Pr3Be2Si3S10Br5 (C2/c) by ML-rev-vdW-DF2 (remark: 4f levels left out) → estimated VBM–CBM gap 2.72 eV
hexagonal CuAlO2(10-10) on a monoclinic Ba2TiO4(10-1) substrate by ML-r2SCAN+rVV10 with HSE06 band edges → valence band step from Ba2TiO4 to CuAlO2 1.62 eV
Hg3Sr4O7 (Immm), La on Sr's site, in the growth that favours it most by ML-r2SCAN with HSE06 band edges (remark: further charges may be stable) → formation energy (EF = Eg/2) -0.18 eV
Bi-II, cobalt dissolved at low concentration by ML-r2SCAN+rVV10 → E_sol relative to the pure solute element 1.84 eV
B2Po2O7 (C2/m) by ML-r2SCAN+rVV10 → me* 0.69 m0
Be2AlPN4 (P-4m2) by ML-G0W0 with spin-orbit coupling → estimated VBM–CBM gap 5.52 eV
Fm-3m LiCl(100) on P42/mnm SnO2(110), fit 2 by ML-r2SCAN+rVV10 with HSE06 band edges → valence band step from SnO2 to LiCl 0.44 eV
IrO2(100) with a V(110) overlayer by ML-r2SCAN+rVV10 (remark: this method failed a lab check) → work of separation (WoS) 5.94 J/m²
Mg4Nb2O9 (P21/c), (10-1) surface, from the bulk band edges by ML-r2SCAN → IP 7.31 eV
RbNH2SO3 (Pbca) by ML-HSE06 → electronic dielectric constant 2.27
Nb11Sn4C8 (Cmme), (110) surface plane by ML-r2SCAN → work function 3.89 eV
Cu2BiAlSeS3 (P1), neutral Cu vacancy, at the Cu-rich extreme by ML-r2SCAN → ΔEf 0.32 eV
cubic SnTe(100) on an orthorhombic RuGa2(111) substrate by ML-r2SCAN+rVV10 with HSE06 band edges → valence band step from RuGa2 to SnTe -0.27 eV
amorphous Hf89Ta6Zr5 oxide by ML-r2SCAN+rVV10 (remark: a learned potential made the glass) → E_form -3.69 eV per atom
amorphous Y2O3-SiO2 (47.3 mol% SiO2, balance Y2O3) by ML-r2SCAN with HSE06's shift (remark: a learned potential made the glass; this method failed a lab check) → estimated Eg (Tauc) 5.86 eV
CaMgCo2Ge2 (P-3m1) by ML-r2SCAN → estimated VBM–CBM gap 0.00 eV
Mg3Ga2Si2 (Immm) by ML-r2SCAN → B0 63 GPa
cubic HoAs(100)/cubic CaTe(100) contact by ML-r2SCAN+rVV10 with HSE06 band edges (remark: this method failed a lab check; 4f levels left out) → n-type SBH 1.19 eV
RhPdGe (F-43m) by ML-r2SCAN → electrical resistivity at 300 K 5.6 micro-ohm cm
AlSi6As (R3m) by ML-r2SCAN+rVV10 → modulus of rigidity (G) 59 GPa
hexagonal YGa2(10-11)/orthorhombic SrSnO3(010) stack by ML-r2SCAN+rVV10 (remark: this method failed a lab check) → work of interfacial separation 2.26 J/m²
Y2C2Te (C2/m) by ML-r2SCAN → electrical resistivity at 300 K 50 micro-ohm cm
Li3Sn2Te4 (C2/c), (13-1) surface plane by ML-r2SCAN+rVV10 → work function 4.86 eV
amorphous Hf0.7Zn0.3O1.7 deposited on InP by ML-r2SCAN with hybrid band edges (remark: a learned potential made the glass; this method failed a lab check) → ΔEc (Hf0.7Zn0.3O1.7 minus InP) 2.27 eV